* rhombohedral Ta₂Fe₃Pd₅Au (R3): ML-DFT (r2SCAN) energy of cohesion 5.09 eV per atom
* tetragonal Mg₇Sc₃CdC₇N (P4/mmm): ML-DFT (r2SCAN) energy of cohesion 4.66 eV per atom
* trigonal Zr₃Tl₂V₃Po₆S₆ (P3̄m1): ML-DFT (r2SCAN) energy of cohesion 4.24 eV per atom
* tetragonal Sr₆Sb₃PdF₅ (I4): ML-r2SCAN+rVV10 energy of cohesion 4.64 eV per atom